Machine-learning estimates, not calculations

Compound  Space group  System  Method  Result
Si  Fd-3m  Ta migration by the vacancy mechanism, diamond-cubic, on Si's site, paired with a vacancy of Si, charge +1  ML-estimated r2SCAN  migration barrier 2.06 eV
YOF  -  mobile interstitial Pt [0], rhombohedral  surrogate r2SCAN  migration barrier 1.43 eV
In2O3  -  Co on interstitial sites, q = +1, bixbyite  surrogate r2SCAN  activation energy for migration 0.87 eV
SiC  P63mc  vacancy-mediated Mn diffusion, 4H, on C's site, paired with a vacancy of C, charge -1  ML-HSE06  rate-limiting migration barrier 4.45 eV
ZnSe  F-43m  As on the Se site paired with a Se vacancy carrying total charge -1, zinc-blende  ML-HSE06  migration enthalpy 2.4 eV
SnO  P4/nmm  migration of interstitial beryllium, tetragonal, charge +2  estimated r2SCAN  kinetic barrier to long-range diffusion 0.61 eV
zinc-blende GaAs  -  diffusing Ta interstitials, q = +5  ML-estimated HSE06  kinetic barrier to long-range diffusion 2.41 eV
HfZrO4  Pc  Mn_i, q = +2, ordered ferroelectric  ML-r2SCAN  energy barrier for diffusion (excluding formation) 2.42 eV